Surrogate-model predictions

According to ML-r²SCAN+rVV10, the gold (111)/nickel carbide (011̄2) interface has a work of separation of 3.35 J/m².

At the ML-r²SCAN+rVV10 level, C2/m Pt3Si(110) on Fd-3m HfMo2(111) shows a work of separation of 5.59 J/m².

According to ML-r²SCAN+rVV10, the yttrium niobate (010)/CaMg₂As₂ (0001) interface has a work of separation of 0.75 J/m².

According to ML-r²SCAN+rVV10, the zinc indium selenide (100)/InGaP₂ (100) [zincblende (110)] interface has a work of separation of 0.66 J/m².

According to ML-r²SCAN+rVV10, the BiTi₈O₇ (010)/Ti₂GaN (0001) interface has a work of separation of 3.32 J/m².

According to ML-r²SCAN+rVV10, the barium nickelate (101̄0)/cesium lead fluoride (100) interface has a work of separation of 0.57 J/m².

At the ML-r²SCAN+rVV10 level, the niobium disilicide (0001)/tantalum (110) interface shows a work of separation of 5.05 J/m².

According to ML-r²SCAN+rVV10, I4/mmm Ba3In2O6(001) on P3121 GaPO4(0001) has a work of separation of 1.65 J/m².

According to ML-r²SCAN+rVV10, P-3m1 Ge2Sb2Te5(0001) on P63/m Si3N4(10-10) has a work of separation of 0.75 J/m².

According to ML-r²SCAN+rVV10, P42/mnm CrO2(110) on I-42d AgInS2(101) (remark: this method failed a lab check: work of separation) has a work of separation of 1.15 J/m².

According to ML-r²SCAN+rVV10, the rubidium oxide (110)/barium bromide (101) interface has a work of separation of 0.99 J/m².

According to ML-r²SCAN+rVV10, the pentatitanium trisilicide (101̄0)/RbO (001) interface (remark: this method failed a lab check: work of separation) has a work of separation of 0.46 J/m².

At the ML-r²SCAN+rVV10 level, the ScPd₃ (100)/SiGe (110) interface (remark: this method failed a lab check: work of separation) shows a work of separation of 3.38 J/m².

According to ML-r²SCAN+rVV10, the zinc gallate (100)/silver bromide (100) interface has a work of separation of 0.8 J/m².

According to ML-r²SCAN+rVV10, the TbZn (110)/TiRu (110) interface has a work of separation of 3.36 J/m².

At the ML-r²SCAN+rVV10 level, the titanium monosilicide (110)/tantalum carbide (100) interface shows a work of separation of 1.75 J/m².